Estimates, from a fitted model

What's the ML-estimated highest phonon frequency of LiCdAs? It's 260 cm⁻¹.

The room-temperature ML-estimated Debye temperature θ_D of Nb0.87Hf0.13 (Im-3m) is 212 K.

In what follows, the ML-estimated band gap of AgCuHgSnSe4 is taken as 0.42 eV.

BiTaSr$_{2}$O$_{6}$ (room temperature) — ML-estimated average atomic volume: 14.8 Å³